Ag2Cs3B12I3Br12 (P-1, No. 2) (T/K = 300) was studied in ML-r2SCAN, where its median lifetime of heat-carrying phonons equals 5 ps.
HfCsSe2F (P21/m, No. 11) was studied in ML-r²SCAN shifted to the HSE06 gap, where its predicted E_onset − Eg equals 0.25 eV.
Within ML-r²SCAN+U, NiMg4O5 (C2/m, No. 12) is found to have a characteristic Debye temperature Θ of 871 K.
Pt5Ir (C2/m, No. 12) was studied in ML-r2SCAN, where its atomisation energy per atom equals 5.8 eV/atom.
Within ML-r2SCAN, V2TiTe3 (P6322, No. 182) is found to have an imaginary part of the dielectric constant due to interband transitions at 1.5 eV of 12.
Within ML-r2SCAN, MoLaGe3 (P63/mmc, No. 194) is found to have a mean sound velocity vm of 3.4 km/s.
Within ML-r²SCAN+rVV10, Fd-3m LaRu2(100) on P63/mmc Hf(0001) is found to have a shortest interatomic distance across the interface of 2.5 Å.
Within ML-r²SCAN shifted to the HSE06 gap, Li6MgO4 (Cmcm) is found to have a real part of the complex refractive index at 589 nm of 1.7.